Within ML-r2SCAN with HSE06's shift, melt-quenched amorphous (HfO2)0.63(SiO2)0.265(Ta2O5)0.105 (remark: a learned potential made the glass; this method failed a lab check) is found to have a predicted Tauc bandgap Eg of 5.14 eV.

melt-quenched amorphous In15Ge14Sb36Se35 (at.%) was studied in ML-r2SCAN with HSE06's shift (remark: a learned potential made the glass; this method failed a lab check), where its predicted Tauc bandgap Eg equals 0.35 eV.

Within ML-r2SCAN with HSE06's shift, melt-quenched amorphous (HfO2)0.901(Ta2O5)0.055(La2O3)0.044 (remark: a learned potential made the glass; this method failed a lab check) is found to have a predicted Tauc bandgap Eg of 5.18 eV.

Within ML-r2SCAN with HSE06's shift, melt-quenched amorphous Hf0.71La0.15Sn0.14O1.09N0.56 (remark: a learned potential made the glass; this method failed a lab check) is found to have a predicted Tauc bandgap Eg of 3.32 eV.

Within ML-r2SCAN with HSE06's shift, amorphous Al63Ti37 oxide (remark: a learned potential made the glass; this method failed a lab check) is found to have a predicted Tauc bandgap Eg of 4.27 eV.

melt-quenched amorphous Sn42Ga12Te19S27 (at.%) was studied in ML-r2SCAN with HSE06's shift (remark: a learned potential made the glass; this method failed a lab check), where its predicted Tauc bandgap Eg equals 0.50 eV.

Within ML-r2SCAN with HSE06's shift, amorphous Sb25Ge11S35Se29 (remark: a learned potential made the glass; this method failed a lab check) is found to have a predicted Tauc bandgap Eg of 1.85 eV.

melt-quenched amorphous Ba0.75La0.14Zr0.11O0.18N0.67 was studied in ML-r2SCAN with HSE06's shift (remark: a learned potential made the glass; this method failed a lab check), where its predicted Tauc bandgap Eg equals 2.30 eV.

melt-quenched amorphous Ti20Te34S46 (at.%) was studied in ML-r2SCAN with HSE06's shift (remark: a learned potential made the glass; this method failed a lab check), where its predicted Tauc bandgap Eg equals 1.02 eV.

Within ML-r2SCAN with HSE06's shift, amorphous Ti45Hf29Zr26 oxide (remark: a learned potential made the glass; this method failed a lab check) is found to have a predicted Tauc bandgap Eg of 4.24 eV.

Within ML-r2SCAN with HSE06's shift, amorphous Hf58Mg21Zr21 oxide (remark: a learned potential made the glass; this method failed a lab check) is found to have a predicted Tauc bandgap Eg of 5.40 eV.

melt-quenched amorphous Sb32Te44Se24 (at.%) was studied in ML-r2SCAN with HSE06's shift (remark: a learned potential made the glass; this method failed a lab check), where its predicted Tauc bandgap Eg equals 0.80 eV.

Within ML-r2SCAN with HSE06's shift, melt-quenched amorphous Bi24Te76 (at.%) (remark: a learned potential made the glass; this method failed a lab check) is found to have a predicted Tauc bandgap Eg of 0.73 eV.

amorphous Si50B43Na7 oxide was studied in ML-r2SCAN with HSE06's shift (remark: a learned potential made the glass; this method failed a lab check), where its predicted Tauc bandgap Eg equals 7.79 eV.

melt-quenched amorphous In10Ge8Te44Se38 (at.%) was studied in ML-r2SCAN with HSE06's shift (remark: a learned potential made the glass; this method failed a lab check), where its predicted Tauc bandgap Eg equals 0.82 eV.

Within ML-r2SCAN with HSE06's shift, melt-quenched amorphous SiO2–TiO2 (71 mol% SiO2, 29 mol% TiO2) (remark: a learned potential made the glass; this method failed a lab check) is found to have a predicted Tauc bandgap Eg of 4.85 eV.

melt-quenched amorphous (ZrO2)0.81(SiO2)0.14(MgO)0.05 was studied in ML-r2SCAN with HSE06's shift (remark: a learned potential made the glass; this method failed a lab check), where its predicted Tauc bandgap Eg equals 5.21 eV.

melt-quenched amorphous (TeO2)0.718(La2O3)0.282 was studied in ML-r2SCAN with HSE06's shift (remark: a learned potential made the glass; this method failed a lab check), where its predicted Tauc bandgap Eg equals 3.79 eV.

Within ML-r2SCAN with HSE06's shift, melt-quenched amorphous Al0.51Hf0.27Si0.22ON0.49 (remark: a learned potential made the glass; this method failed a lab check) is found to have a predicted Tauc bandgap Eg of 4.37 eV.

Within ML-r2SCAN with HSE06's shift, melt-quenched amorphous Ge26As20Te54 (at.%) (remark: a learned potential made the glass; this method failed a lab check) is found to have a predicted Tauc bandgap Eg of 0.60 eV.

melt-quenched amorphous (SiO2)0.633(La2O3)0.13(ZrO2)0.237 was studied in ML-r2SCAN with HSE06's shift (remark: a learned potential made the glass; this method failed a lab check), where its predicted Tauc bandgap Eg equals 5.90 eV.

melt-quenched amorphous Ge38Te14S48 (at.%) was studied in ML-r2SCAN with HSE06's shift (remark: a learned potential made the glass; this method failed a lab check), where its predicted Tauc bandgap Eg equals 1.24 eV.

melt-quenched amorphous Ge40Te43Se11S6 (at.%) was studied in ML-r2SCAN with HSE06's shift (remark: a learned potential made the glass; this method failed a lab check), where its predicted Tauc bandgap Eg equals 0.55 eV.

Within ML-r2SCAN with HSE06's shift, melt-quenched amorphous Hf0.62Ge0.38O1.63N0.24 (remark: a learned potential made the glass; this method failed a lab check) is found to have a predicted Tauc bandgap Eg of 4.25 eV.

Within ML-r2SCAN with HSE06's shift, melt-quenched amorphous Ge33Sb14Te53 (at.%) (remark: a learned potential made the glass; this method failed a lab check) is found to have a predicted Tauc bandgap Eg of 0.45 eV.

melt-quenched amorphous Ge34As46Se20 (at.%) was studied in ML-r2SCAN with HSE06's shift (remark: a learned potential made the glass; this method failed a lab check), where its predicted Tauc bandgap Eg equals 0.68 eV.

melt-quenched amorphous Ti33Ge7Sb43S17 (at.%) was studied in ML-r2SCAN with HSE06's shift (remark: a learned potential made the glass; this method failed a lab check), where its predicted Tauc bandgap Eg equals 1.35 eV.

melt-quenched amorphous Mg13S87 (at.%) was studied in ML-r2SCAN with HSE06's shift (remark: a learned potential made the glass; this method failed a lab check), where its predicted Tauc bandgap Eg equals 2.49 eV.

melt-quenched amorphous Si20Te65S15 (at.%) was studied in ML-r2SCAN with HSE06's shift (remark: a learned potential made the glass; this method failed a lab check), where its predicted Tauc bandgap Eg equals 0.80 eV.

Within ML-r2SCAN with HSE06's shift, melt-quenched amorphous (La2O3)0.307(HfO2)0.392(TiO2)0.301 (remark: a learned potential made the glass; this method failed a lab check) is found to have a predicted Tauc bandgap Eg of 4.64 eV.

amorphous Sb15Ge21Bi64 was studied in ML-r2SCAN with HSE06's shift (remark: a learned potential made the glass; this method failed a lab check), where its predicted Tauc bandgap Eg equals 0.55 eV.

Within ML-r2SCAN with HSE06's shift, melt-quenched amorphous (Al2O3)0.78(Nb2O5)0.22 (remark: a learned potential made the glass; this method failed a lab check) is found to have a predicted Tauc bandgap Eg of 4.44 eV.